## Pm-3m Ca3BiN(110) on I4/mmm Ba4As2O(001), fit 2
ML-r2SCAN+rVV10 results
remark: this method failed a lab check
separation work: 0.72 J m-2

## 1L-BiOI on a cobalt disilicide (110) electrode
ML-r2SCAN+rVV10 results
ideal work of separation (unrelaxed): 0.32 J m-2

## junction between β-AlGaO3 and β-Al1.5In0.25Ga0.25O3 (substrate: β-Al0.5Ga1.5O3(−201))
an ML model of a dielectric-dependent hybrid with spin–orbit coupling results
remark: this method failed a lab check
CBO (β-Al1.5In0.25Ga0.25O3 − β-AlGaO3): 0.16 eV

## Zn2AlSbN4 (space group Pc, monoclinic)
ML-r2SCAN+rVV10 results
shear modulus of elasticity: 87 GPa

## Cs3AsS4 (space group Pnma, orthorhombic)
ML-r2SCAN+rVV10 results
conduction-band effective mass: 1.21 m0

## SrZrF6 (space group Fm-3m, cubic)
ML-hybrid DFT (HSE06) results
estimated VBM–CBM gap: 9.27 eV

## β-Al1.25In0.25Ga0.5O3/β-AlIn0.25Ga0.75O3 on β-Ga2O3(010)
an ML model of a dielectric-dependent hybrid with spin–orbit coupling results
remark: this method failed a lab check
CBO (β-AlIn0.25Ga0.75O3 − β-Al1.25In0.25Ga0.5O3): -0.13 eV

## 1L-TiS3 on a hafnium(10-10) electrode
ML-r2SCAN+rVV10 results
ideal work of separation (unrelaxed): 6.82 J m-2

## AlMn2O5 (010) surface (space group Pbam, orthorhombic)
ML-DFT (r2SCAN) results
ionization potential (IP): 6.67 eV

## ZnAl3 (space group Pm-3m, cubic), zinc vacancy (V_Zn) diffusion, path: the easiest
ML-r2SCAN on a learned potential's paths results
activation barrier for hopping: 0.81 eV

## Os3Lu/a-ZrO2 gate stack
ML-DFT (r2SCAN) results
remark: a learned potential made the glass
work of separation W_sep without relaxation: 3.56 J m-2

## amorphous silicon boron yttrium aluminum oxynitride (Si0.75B0.11Y0.08Al0.06O1.25N0.417)
ML-r2SCAN with HSE06's shift results
remark: a learned potential made the glass; this method failed a lab check
estimated Tauc gap: 5.39 eV